Machine-learning estimates for known or invented materials (not calculations):

Calculations on NiSi3 on amorphous ZrO2 with 4.5 O/nm² between them with ML-r2SCAN (remark: a learned potential made the glass; this method failed a lab check) yield a metal gate effective work function of 3.9 eV.
With ML-r2SCAN, we obtain for amorphous Si67Zr17Al9Ca7 oxynitride with 31% N (remark: a learned potential made the glass) a static relative permittivity of 9.